Surrogate-model predictions

When a nearest-neighbor pair of a F interstitial and N in place of one Si atom in 4H-SiC is calculated with ML-HSE06, the association energy for N_Si(+1) + F_i(-1) → N_Si–F_i(0) is 1.57 eV.
We ran ML-estimated HSE06 on a nearest-neighbor pair of interstitial Hf and a Ba atom occupying a Hf site in baddeleyite-type HfO2 (remark: shallow levels aren't counted) and found that its ε(0/-1) referenced to the valence band edge is 4.97 eV.